Throughout this document, values are a machine-learned model's estimates of what the named functional would produce, not calculations or measurements. Some random noise has been added.

Going by ML-predicted HSE06, the neutral complex binding energy for a pair of adjacent defects in SiGe comprising an extra Sc atom between lattice sites and one vanadium atom in place of a host Si atom should be 1.2 eV.
For the Ru(0001)/HfO2(001) (baddeleyite structure) interface with 6.3 atoms/nm² of Cl (remark: not checked against measurements), the ML-predicted r2SCAN relaxed interfacial work of separation is 0.13 J/m².
The ML-predicted r2SCAN functional places the dopant segregation energy (best interface site relative to the semiconductor interior, negative if the interface is preferred) for the amorphous Ti0.8Zr0.2O2/Ge(001) heterointerface hosting Mg on a host lattice site (remark: an idealized interface; a learned potential made the glass) at -2.9 eV.
Checked the ML-predicted r2SCAN dopant segregation energy for the Hf_i defect at the interface of Si(111) with an overlayer of Ta2Ni (relaxed from COD 1524530) (remark: an idealized interface) and got -3.16 eV.
Within the ML-predicted r2SCAN approximation, the bulk-to-interface transfer energy (dopant energy at the best interface site minus that in the semiconductor) for Sn substituting for Si at an interface site in the Hf5Ge3/SiGe(110) stack (remark: an idealized interface) takes the value -0.1 eV.
Turning to the dopant-decorated vacancy Zn3BeV in Ge (Fd-3m) (remark: all defects neutral), the ML-predicted HSE06 cumulative binding energy amounts to about 3.31 eV.
As for a pair of adjacent defects in InP (F-43m) comprising one O atom in an interstitial position and Zn at an interstitial site, the binding energy (cost of moving the two defects far apart, all species neutral) with ML-predicted HSE06 comes out at 1.15 eV.
With ML-predicted HSE06, the binding energy (cost of moving the two defects far apart, all species neutral) for an interstitial W atom and the vanadium interstitial side by side in InP is 2.3 eV.
In this work, the solute segregation energy (energy with the dopant at its preferred interface site less that with it in the semiconductor) for the TiNi2Ga (relaxed from COD 1522461)/Ge(110) heterointerface hosting the Mn interstitial (remark: an idealized interface) at the ML-predicted r2SCAN level is -2.7 eV.
In ML-predicted HSE06, the binding energy (drop in energy from two distant neutral defects to one neutral pair) associated with the nearest-neighbour pair of Au substituting for Ge and a substitutional Na atom in Ge (Fd-3m) is 1.55 eV.
The ML-predicted r2SCAN+rVV10 prediction for the interfacial work of separation of an interface holding S at 9.9 atoms per nm² between Ru(0001) and rhombohedral perovskite-type LaAlO3(10-14) (remark: this method failed a lab check: a work of adhesion's change between two substrates) is 0.5 J/m2.
